Estimated by a model fitted to DFT

At the ML-predicted HSE level, the Ca_Ga–N_i complex in monoclinic Ga2O3 shows a binding energy of the complex (Fermi level at the host's own trapped hole's level, energy released on pairing) of 0.63 eV.
At the ML-HSE level, the P_Zn–Co_i complex in sphalerite (ZnS) shows a binding energy of the complex ((P_Zn-Co_i)[+] formed from P_Zn[0] + Co_i[+], energy released on pairing) of 0.74 eV.
At the surrogate HSE level, the Nb_Zr–Sn_Zr complex in tetragonal ZrSiO4 in I41/amd shows a binding energy of the complex ((Nb_Zr-Sn_Zr)[3−] formed from Nb_Zr[−] + Sn_Zr[2−], energy released on pairing) of -0.28 eV.
According to ML-predicted HSE, P on Si's site next to interstitial Na in diamond cubic Si in Fd-3m has a binding energy of the complex (Fermi level in the middle of the gap, energy released on pairing) of -0.54 eV.
According to surrogate HSE, the Al_B–Ca_B complex in c-BAs has a binding energy of the complex (Fermi level at the valence band maximum, energy released on pairing) of 0.17 eV.
At the surrogate HSE level, the Li_Al–Mn_Al complex in alpha-Al2O3 in R-3c shows a binding energy of the complex ((Li_Al-Mn_Al)[2−] formed from Li_Al[2−] + Mn_Al[0], energy released on pairing) of 0.32 eV.
According to ML-estimated HSE, the Mo_Ge–H_i complex in rutile GeO2 in P42/mnm has a binding energy of the complex (neutral defects, energy released on pairing) of 0.32 eV.
At the ML-predicted HSE level, the Zr_Al–Zr_Al complex in zinc-blende AlAs in F-43m shows a binding energy of the complex (neutral defects, energy released on pairing) of 0.67 eV.
According to ML-predicted HSE, the O_P–V_P complex in zinc-blende InP in F-43m has a binding energy of the complex (Fermi level at the valence band maximum, energy released on pairing) of -0.41 eV.
At the ML-predicted HSE level, the Te_O–Cu_i complex in monoclinic HfO2 shows a binding energy of the complex ((Te_O-Cu_i)[2+] formed from Te_O[0] + Cu_i[2+], energy released on pairing) of 0.6 eV.
According to surrogate HSE, Ga on Mg's site next to Sr on Mg's site in MgO in Fm-3m has a binding energy of the complex (neutral defects, energy released on pairing) of 0.14 eV.
According to ML-HSE, the Mo_Zn–S_O complex in wurtzite ZnO in P63mc has a binding energy of the complex ((Mo_Zn-S_O)[2+] formed from Mo_Zn[2+] + S_O[0], energy released on pairing) of -0.04 eV.
At the ML-estimated HSE level, As on Si's site next to B on Si's site in α-quartz SiO2 in P3221 shows a binding energy of the complex (neutral defects, energy released on pairing) of 3.99 eV.
According to surrogate HSE, the Ga_Si–Li_Si complex in beta-Si3N4 has a binding energy of the complex ((Ga_Si-Li_Si)[0] formed from Ga_Si[0] + Li_Si[0], energy released on pairing) of 0.71 eV.
At the surrogate HSE level, the P_Mo–Si_S complex in molybdenite (MoS2) in P63/mmc shows a binding energy of the complex (neutral defects, energy released on pairing) of 0.98 eV.
According to estimated HSE, the Mg_Si–N_i complex in 4H-SiC has a binding energy of the complex ((Mg_Si-N_i)[−] formed from Mg_Si[−] + N_i[0], energy released on pairing) of 1.82 eV.
At the ML-HSE level, F on O's site next to interstitial Be in cubic Sc2O3 in Ia-3 shows a binding energy of the complex ((F_O-Be_i)[3+] formed from F_O[+] + Be_i[2+], energy released on pairing) of -0.52 eV.
According to ML-HSE, the Be_Ga–S_P complex in zinc-blende GaP has a binding energy of the complex ((Be_Ga-S_P)[0] formed from Be_Ga[−] + S_P[+], energy released on pairing) of 0.63 eV.
According to ML-predicted HSE, Mg on C's site next to interstitial Na in C in Fd-3m has a binding energy of the complex (neutral defects, energy released on pairing) of 5.96 eV.
At the ML-predicted HSE level, C on O's site next to Y on Sn's site in alpha-SnO in P4/nmm shows a binding energy of the complex ((C_O-Y_Sn)[2+] formed from C_O[0] + Y_Sn[+] + h⁺, energy released on pairing) of 0.13 eV.
According to ML-estimated HSE, the O_Si–Se_O complex in sinoite (Si2N2O) has a binding energy of the complex ((O_Si-Se_O)[0] formed from O_Si[0] + Se_O[0], energy released on pairing) of 2.53 eV.
According to ML-HSE, the Mo_Ga–O_N complex in wurtzite GaN has a binding energy of the complex ((Mo_Ga-O_N)[4+] formed from Mo_Ga[3+] + O_N[+], energy released on pairing) of -2.07 eV.
According to ML-predicted HSE, the N_F–Nb_Ca complex in fluorite CaF2 has a binding energy of the complex ((N_F-Nb_Ca)[3+] formed from N_F[+] + Nb_Ca[2+], energy released on pairing) of 1.31 eV.
At the estimated HSE level, the La_In–W_In complex in monoclinic InGaZnO4 in P2/m (ordered alloy) shows a binding energy of the complex ((La_In-W_In)[2+] formed from La_In[0] + W_In[2+], energy released on pairing) of 0.19 eV.